Machine-learning estimates, not calculations

{"formula": "Nb₅Se₄(110) [I4/m] with a CuAl₂(110) [I4/mcm] overlayer", "xc": "ML-estimated r2SCAN+rVV10", "interfacial work of separation [J m⁻²]": 1.3}
{"formula": "ThSe(100) [Fm-3m] with a Cu(100) [Fm-3m] overlayer", "xc": "ML-estimated r2SCAN+rVV10", "interfacial work of separation [J m⁻²]": 1.7}